SrIn2O4 (space group Cmcm), (010) surface / ML-r²SCAN / ionization potential (IP) 5.4 eV
a-La₂Zr₂O₇/GaN interface / ML-r2SCAN with hybrid band edges (remark: a learned potential made the glass; this method failed a lab check) / electron barrier height 1.7 eV
interface between crystalline ScZrC₂ and a-HfO₂ / ML-r²SCAN (remark: a learned potential made the glass; this method failed a lab check) / eWF 3.5 eV
Ba₃MgSc₂P₂O₁₂ (space group Pn-3m) / ML-r²SCAN / heat of formation -3.2 eV per atom
Hf-Tl-Cu compound Hf₂Tl₂Cu (space group P-3m1), (0001) face / ML-r²SCAN / E_vac − EF 4.1 eV
Ta-W compound TaW (space group P1), (0 1 0) face / ML-r²SCAN / E_vac − EF 4.8 eV
Y2MgCu (space group P4/mmm) / ML-r²SCAN / heat of formation -0.1 eV per atom
Nb3Ir on Si(111) / ML-r2SCAN with HSE06 band edges (remark: this method failed a lab check) / n-type barrier height 0.4 eV